Machine-learning estimates, not calculations

C on O's site next to interstitial F in β-Ga2O3 (C2/m) was studied in ML-estimated HSE06 (remark: shallow levels aren't counted), where its (0/-) charge transition level below the CBM equals 1.35 eV.

Within ML-HSE06, C on S's site next to Y on Zn's site in zinc-blende ZnS (F-43m) is found to have an association energy for EF at midgap (positive means attraction) of 1.49 eV.

Within ML-estimated HSE06, Cu on Mo's site next to Mg on Mo's site in 2H-MoS2 (P63/mmc) is found to have an association energy for Cu_Mo⁰ + Mg_Mo⁻ -> (Cu_Mo-Mg_Mo)⁻ (positive means attraction) of 1.17 eV.

The C–B complex (C_O–B_Be) in bromellite (BeO) was studied in ML-predicted HSE06 (remark: shallow levels aren't counted), where its (2+/+) charge transition level above the VBM equals 2.14 eV.

Within ML-estimated HSE06, a vanadium interstitial adjacent to a Re substitutional on Zn in InGaZnO₄ (P2/m, #10) (chemically ordered alloy) (remark: shallow levels aren't counted) is found to have a (3+/2+) charge transition level below the CBM of 1.14 eV.

Within estimated r²SCAN, Pd migration by the interstitial mechanism in SiO2 (P3221) (α-quartz, charge +2) is found to have a migration barrier of 0.4 eV.

Within surrogate HSE06, migration of the N interstitial in bixbyite Y₂O₃ (Ia3̄, #206) (-1 charge state) is found to have a migration barrier of 1.57 eV.

The In–Ag complex (In_Si–Ag_Si) in Si was studied in ML-estimated HSE06, where its association energy for neutral defects (positive means attraction) equals 1.4 eV.

Within estimated HSE06, the Fe–Ta complex (Feᵢ–Ta_Al) in rhombohedral LaAlO₃ (R3̄c, #167) is found to have an association energy for Ta_Al²⁺ + Feᵢ⁰ -> (Ta_Al-Feᵢ)²⁺ (positive means attraction) of 0.41 eV.

Within ML-predicted HSE06, the Y–N complex (Y_Sr–N_O) in tetragonal SrTiO₃ is found to have an association energy for N_O²⁺ + Y_Sr⁺ -> (N_O-Y_Sr)³⁺ (positive means attraction) of -0.04 eV.

Within ML-predicted HSE06, the Sc–In complex (Sc_Zr–In_Hf) in HfZrO₄ (Pc, #7) (chemically ordered alloy) is found to have an association energy for neutral defects (positive means attraction) of 0.81 eV.

Within ML-predicted HSE06, a vanadium interstitial adjacent to an O-on-Mg antisite in MgO (remark: shallow levels aren't counted) is found to have a (0/-) charge transition level below the CBM of 2.02 eV.

Migration of the F interstitial in GaN (+1 charge state) was studied in ML-r²SCAN, where its migration barrier equals 1.71 eV.

Within estimated HSE06, Sn on Zr's site next to Te on O's site in monoclinic ZrO2 (P21/c) is found to have an association energy for Sn_Zr⁰ + Te_O⁰ -> (Sn_Zr-Te_O)⁰ (positive means attraction) of 0.75 eV.

Migration of the Mg interstitial in corundum Al₂O₃ (R3̄c, #167) (neutral) was studied in ML-estimated r²SCAN, where its migration barrier equals 1.73 eV.

The Ta–Fe complex (Ta_Hf–Fe_Hf) in baddeleyite-type HfO₂ was studied in surrogate HSE06 (remark: shallow levels aren't counted), where its (+/0) charge transition level above the VBM equals 0.9 eV.

Within ML-predicted HSE06, a vanadium interstitial adjacent to a missing Si atom in beta-Si₃N₄ (P6₃/m, #176) is found to have an association energy for V_Si⁰ + vanadiumᵢ²⁺ -> (V_Si-vanadiumᵢ)²⁺ (positive means attraction) of 3.54 eV.

Within ML-estimated HSE06, interstitial Cr next to interstitial Li in h-BN (P63/mmc) (remark: shallow levels aren't counted) is found to have a (3+/2+) charge transition level above the VBM of 0.79 eV.

Within estimated HSE06, the Ga–B complex (Ga_O–B_La) in hexagonal La₂O₃ (P3̄m1, #164) (remark: shallow levels aren't counted) is found to have a (3-/4-) charge transition level above the VBM of 5.04 eV.

Within ML-predicted HSE06, the Fe–Si complex (Feᵢ–Si_As) in GaAs (remark: shallow levels aren't counted) is found to have a (0/-) charge transition level above the VBM of 1.14 eV.

Within estimated HSE06, Se on Si's site next to vanadium (V, which isn't a vacancy) on Si's site in 4H-SiC (P63mc) is found to have an association energy for Se_Si²⁺ + vanadium_Si⁰ -> (Se_Si-vanadium_Si)²⁺ (positive means attraction) of 0.19 eV.

Within ML-estimated HSE06, the Zn–Si complex (Zn_Ca–Si_Ca) in fluorite CaF₂ is found to have an association energy for EF at the CBM (positive means attraction) of 0.23 eV.

Within ML-HSE06, Li on Al's site next to a vacancy of Al in wurtzite AlN (P63mc) (remark: shallow levels aren't counted) is found to have a (4-/5-) charge transition level above the VBM of 3.8 eV.

Nb on Si's site next to a vacancy of N in Si2N2O (Cmc21) was studied in ML-HSE06, where its association energy for neutral defects (positive means attraction) equals 2.71 eV.